Estimates only: a machine-learned model predicted what each named method would give, and no value below is a calculation or measurement. Some random noise has been added.

The predicted pair binding energy (energy of the isolated neutral defects minus that of the neutral pair) for the F_i defect as a nearest neighbour of the Te-on-Ge substitution in germanium, using ML-HSE06, is 1.3 eV.
The ML-HSE06 data give the pair binding energy (neutral charge states, negative if unbound) for SiGe with one Sn atom in place of a host Ge atom sitting right next to a single Au interstitial as about 0.2 eV.
Question: For one Cu atom in an interstitial position added to the vacancy-dopant cluster B2V in germanium, what is the interstitial detachment energy (cost of moving the added interstitial far from the cluster, all species neutral) in ML-HSE06? Answer: 3.0 eV.
This section concerns an interstitial Zn atom added to a complex of one vacancy and one P on adjoining lattice sites in Si (remark: all defects neutral), whose incremental interstitial binding energy in ML-HSE06 is 5.1 eV.
Estimated defect-defect binding energy for Zn at an interstitial site directly beside one Zn atom in an interstitial position in germanium (remark: all defects neutral) (ML-HSE06): 1.18 eV.
The ML-HSE06 defect-pair binding energy (all species neutral, positive for attraction) for the nearest-neighbour configuration of an extra Pd atom between lattice sites and the Fe_Ge substitutional defect in germanium is 1.4 eV.
For the pair binding strength (energy by which the neutral pair lies below its separate neutral constituents) of SiGe, ordered as zinc blende (the real alloy is random) containing an extra Zn atom between lattice sites and Sc occupying one Si site as nearest neighbours, ML-HSE06 yields about 3.1 eV.
With ML-HSE06, the neutral-state binding energy for O at an interstitial site paired with the N-on-Ge substitution at nearest-neighbour distance in SiGe, ordered as zinc blende (the real alloy is random) is 1.88 eV.
